Estimated by a model fitted to DFT

Calculations on C2/m Ni3Sn4(001) on P4/nmm BiOI(001) with ML-r²SCAN+rVV10 (remark: this method failed a lab check: work of separation) yield a work per unit area to separate the interface into two free surfaces of 0.4 J m⁻².
With ML-r²SCAN+rVV10, we obtain for cubic Ba3SnO(110) on fcc Co(100) a work per unit area to separate the interface into two free surfaces of 1 J m⁻².
Calculations on hexagonal Tm(10-11) on hexagonal Sm(0001) with ML-r²SCAN+rVV10 yield a work per unit area to separate the interface into two free surfaces of 2.2 J m⁻².
Calculations on tetragonal TiAl3(001) on cubic KMgF3(100) with ML-r²SCAN+rVV10 (remark: this method failed a lab check: work of separation) yield a work per unit area to separate the interface into two free surfaces of 0.9 J m⁻².